the CaxPb1−xHfO3 (x = 0.5)/PbZrxTi1−xO3 (x = 0.25) heterojunction, pseudomorphic on SrTiO3(001) was studied in an ML model of a dielectric-dependent hybrid + SOC (remark: this method failed a lab check), where its valence band offset of Ca0.5Pb0.5HfO3 with respect to PbZr0.25Ti0.75O3 equals 0.10 eV. Within ML-r2SCAN, RbCuSb2Se4·H2O [Pnma, orthorhombic] is found to have an estimated Eg of 0.93 eV.